Neural-network predictions for known or invented materials (not calculations):

crystal, space group, functional, result
"Fm-3m Pt(100) on P63/mmc WSe2(0001), fit 2", -, ML-r2SCAN+rVV10, interface dipole 1.28 eV
Zr5SiBi3, "P63/mcm, no. 193", ML-DFT (r2SCAN), interband ε2 (1 eV) 38.8
Ca3GaAs3, Pnma, ML-DFT (r2SCAN), hole density of states mass 0.72 m_e
Al2Cu5Si2Ir3, "P4/mmm, no. 123", ML-DFT (r2SCAN), width of hyperbolic range 0.000 eV
Hf2RhAl3, "R-3m, no. 166", ML-DFT (r2SCAN), highest plasma frequency 4.50 eV
ZrNb3Zn8, "P3m1, no. 156", ML-DFT (r2SCAN), mean sound speed 3.57 km/s
CsRbTl2H4Se2S2, "P2, no. 3", ML-DFT (r2SCAN), estimated least direct gap with spin-orbit coupling 1.99 eV
C2H8NO5P, P21/c, ML-r2SCAN+rVV10 shifted to the HSE06 gap, birefringence at 589 nm 0.072
YAsS, Pnma, ML-DFT (r2SCAN), distance to the next valence band 0.000 eV
Sc6AuSi5, "Cmmm, no. 65", ML-DFT (r2SCAN), lowest plasmon 15.6 eV
RbCrP2Se6S, "C2, no. 5", ML-r2SCAN+rVV10, electron density of states mass 3.2 m_e
V2RuCu, "P-3, no. 147", ML-DFT (r2SCAN), largest atomic moment 0.70 μB